Predictions of a model fitted to DFT for materials that may not exist (not simulated directly):

Formula	Symmetry	Theory	Electron band mass [mₑ]
C7H2NBr2Cl	P21/m	ML-r2SCAN+rVV10	3.7
MoCaF5	P21/c	ML-r2SCAN+U	1.56
B7H6N2O2Ba	Pna21	ML-r2SCAN+rVV10	3.0
Be2ThB2O7	I-4	ML-r2SCAN+rVV10	8.2
ordered InAs0.875P0.125	F-43m	ML-r2SCAN+rVV10	0.050
BiPaCa2O6	R-3	ML-DFT (r2SCAN)	9.1
OsCa2IO6	C2/m	ML-DFT (r2SCAN)	2.03
Na6Y2Br2O11	Pmn21	ML-DFT (r2SCAN)	0.98
MnRbO3	Pbcm	ML-DFT (r2SCAN)	8.5
YGdSe2F2	P4mm	ML-DFT (r2SCAN)	0.38
Na3SrTl2B5MoO16	Pm	ML-DFT (r2SCAN)	0.95
CaSr4BaTe6	P63mc	ML-r2SCAN+rVV10	0.44